Predictions of a model fitted to DFT for real and hypothetical materials (not calculations).

We ran ML-DFT (PBEsol) on Be2Cu3Sc (30-31) (No. 191) and found that its work function is 4.11 eV. We ran ML-r2SCAN+D3 on amorphous As22Ge11Te67 (remark: a learned potential made the glass) and found that its formation energy is 0.11 eV/atom. When Cs4S3SbV (No. 160) is calculated with ML-r2SCAN+rVV10, the bulk modulus is 15.0 GPa. When Bi3Se8Te4V3 (116) (No. 88) is calculated with ML-r2SCAN+rVV10, the surface energy is 0.35 J/m². When BeF4Ni (No. 88) is calculated with ML-hybrid DFT (HSE06), the estimated band gap is 6.46 eV. When the a-SiO2/a-HfO2 heterostructure with a ternary oxide interlayer of 75 cation% Ba and 25 cation% Sc is calculated with ML-DFT (r2SCAN) (remark: a learned potential made the glass; this method failed a lab check; the HfO2 is largely crystalline), the threshold shift is -1.135 V. When In2P3Ti5 (01-18) (No. 166) is calculated with ML-DFT (PBEsol), the work function is 3.88 eV. We ran ML-r2SCAN+rVV10 on amorphous Sn37Al32In17Ge14 oxide (remark: a learned potential made the glass) and found that its formation energy is -2.17 eV/atom. When In0.6875Al0.25Ga0.0625As/Al0.375Ga0.625As0.6875P0.3125 on InP(001) is calculated with ML-HSE06 with spin–orbit coupling (remark: this method failed a lab check), the electron barrier from the first layer into the second is 0.45 eV. When amorphous As30S21Si11Te38 is calculated with ML-hybrid DFT (HSE06) (remark: a learned potential made the glass), the estimated gap without tail states is 1.79 eV. When Ca7F20V12Zn (No. 71) is calculated with ML-r2SCAN+U, the hole mass is 7.6 m_e. When a-Si0.6Mg0.4O0.77N0.56 is calculated with ML-DFT (r2SCAN) (remark: a learned potential made the glass), the static dielectric constant is 8.5. We ran ML-r2SCAN with HSE06 band edges on Pd3Sn on an AlSb(001) substrate (remark: this method failed a lab check) and found that its electron barrier is 0.94 eV. When Pm-3m YPt3(110) on C2/m BaBiO3(111) is calculated with ML-r2SCAN+rVV10 (remark: this method failed a lab check), the work of separation is 2.83 J/m². We ran ML-r2SCAN+rVV10 on HRbS (101) (No. 87) (from the bulk band edges) and found that its ionization potential is 4.77 eV. We ran ML-hybrid DFT (HSE06) on AgAsCaO4 (No. 63) and found that its estimated band gap is 3.11 eV.